Machine-learning estimates, not calculations

| crystal | symmetry | system | theory | remark | result |
|---|---|---|---|---|---|
| monoclinic hafnium oxide | P21/c | W-Ti pair (W_Hf–Ti_Hf) | ML-predicted DFT-HSE06 | shallow levels aren't counted | (+2/+1) thermodynamic transition level above the valence band edge 2.9 eV |
| 4H-SiC | P63mc | Ag on Si's site next to Ga on Si's site | ML-DFT-HSE06 | shallow levels aren't counted | (-3/-4) thermodynamic transition level above the valence band edge 3.01 eV |